compound; space group; system; functional; remark; (1+/0) CTL above the VBM [eV]
triclinic Mo2RuSe4; P-1, No. 2; F(Se) center; ML-r2SCAN with HSE06 band edges; further charges may be stable; 0.74